Learned estimates of DFT results for real and hypothetical materials:

ML-HSE06 + spin-orbit coupling run on AlAsSb (Sb fraction 0.1875)/In0.5Ga0.5As0.5625Sb0.4375 heterojunction, coherently strained to (001)-oriented GaAs (remark: this method failed a lab check) finished: conduction band step from the first layer to the second layer = -0.2 eV
ML-r²SCAN+rVV10 run on amorphous tin indium calcium oxide (In/(Sn+In+Ca) = 0.41, Ca/(Sn+In+Ca) = 0.12) (remark: a learned potential made the glass) finished: density = 6.3 g/cm3